ML-r2SCAN+rVV10 predicts that tetragonal GaCu₂GeTe₄ (I4̄2m, #121) has a volume of 27.9 Å³ per atom.
ML-r2SCAN+rVV10 with HSE06 band edges gives Be(0001) (P6₃/mmc)/PbPo(100) (Fm3̄m) (remark: this method failed a lab check) a hole barrier of 0.21 eV.
ML-r2SCAN gives ZrCr12B6 (R-3m) a hydrostatic bulk modulus of 246 GPa.
ML-r2SCAN+rVV10 gives orthorhombic Zn₂HgMg₂Te₅ (Imm2, #44) a net moment of 0.000 μB per atom.
ML-r2SCAN+rVV10 gives orthorhombic CaSr₂As₂ (Ibam, #72) an elastic constant (C66) of 20.6 GPa.
ML-r2SCAN+rVV10 shifted to the HSE06 gap predicts that C16H16Ge2OS (P-1) has an onset of direct absorption at 1 per μm of 3.59 eV.
ML-r2SCAN shifted to the HSE06 gap gives rhombohedral ZnNa₂K₂P₂ (R3̄m, #166) a predicted onset above band gap of 0.705 eV.
ML-r2SCAN gives tetragonal AuAgCu₂La₂Ba₂ (P4mm, #99) an absorption of a small sphere in water (400 to 700 nm) of 27.4 μm²/μm³.